- NbSnY2 [Cmcm]: ML-r²SCAN+rVV10 visible light transmittance of a 10 nm film 25.4 %
- AlGa3IrCa [Pmma]: ML-r2SCAN meta-GGA visible light transmittance of a 10 nm film 14.5 %
- Sn2Al4Na3 [P-62m]: ML-r2SCAN meta-GGA visible light transmittance of a 10 nm film 14.3 %
- Zn5Hf6Mg [Immm]: ML-r2SCAN meta-GGA visible light transmittance of a 10 nm film 17.6 %
- Au4Cu8Al3 [R3]: ML-r2SCAN meta-GGA visible light transmittance of a 10 nm film 31.5 %
- Sr3Ca21Zn12Sb2 [Im-3]: ML-r2SCAN meta-GGA visible light transmittance of a 10 nm film 42.4 %
- ZnPdZr [P4/nmm]: ML-r2SCAN meta-GGA visible light transmittance of a 10 nm film 21.4 %
- Mg2Y5 [R-3m]: ML-r2SCAN meta-GGA visible light transmittance of a 10 nm film 29.5 %